| Formula | Symmetry | Method | Lowest-energy plasmon [eV] |
|---|---|---|---|
| Co4GaGe2 | R-3m, No. 166 | ML-r2SCAN | 19.3 |
| V2InSi | P21/m, No. 11 | ML-r2SCAN | 16.9 |
| Y3Mg2Ta4 | C2/m, No. 12 | ML-r2SCAN | 15.1 |
| CaYTeSe | R-3m, No. 166 | ML-r2SCAN | 2.2 |